# Machine-learning estimates for possibly hypothetical materials (not simulated directly)

formula & symmetry & theory & remark & result \\
\hline
K₂PoO₃ & Pnma, #62 & ML-r²SCAN & without LO-TO splitting & maximum zone-center phonon frequency (no LO-TO splitting) 674 1/cm \\
intermetallic LaMn₇Co₁₆Rh₈ & Fm3̄m, #225 & ML-r²SCAN & - & predicted bandgap energy 0.00 eV \\